Estimates for ideal, clean interfaces

estimated r2SCAN+rVV10 predicts that the Pbcn V2C (111)/P-62m Pt2Ge (10-11) interface has a work per unit area to separate the interface into two free surfaces of 4.33 J/m².
estimated r2SCAN+rVV10 gives the I4/mcm Mo5Si3 (110)/R-3m RbHoO2 (10-14) interface (remark: this method failed a lab check: work of separation) a work per unit area to separate the interface into two free surfaces of 1.33 J/m².
estimated r2SCAN+rVV10 predicts that the P63/mmc PtSn (10-10)/R32 Ni3S2 (10-11) interface has a work per unit area to separate the interface into two free surfaces of 1.21 J/m².
estimated r2SCAN+rVV10 predicts that the P63/mmc Nb2GaC (0001)/P63/mmc Hf3Al3C5 (0001) interface has a work per unit area to separate the interface into two free surfaces of 3.44 J/m².
estimated r2SCAN+rVV10 gives the Fm-3m Th (110)/Fd-3m Lu2Sn2O7 (110) interface (remark: this method failed a lab check: work of separation) a work per unit area to separate the interface into two free surfaces of 4.51 J/m².
estimated r2SCAN+rVV10 predicts that P63/mmc C(0001) on Fm-3m ZrO2(110) (remark: this method failed a lab check: work of separation) has a work per unit area to separate the interface into two free surfaces of 0.42 J/m².
estimated r2SCAN+rVV10 predicts that the Fm-3m Co (111)/P-6m2 ZrTe (11-20) interface has a work per unit area to separate the interface into two free surfaces of 2.52 J/m².
estimated r2SCAN+rVV10 gives R-3m MgCN2(01-12) on P42/mnm MgF2(100) a work per unit area to separate the interface into two free surfaces of 0.53 J/m².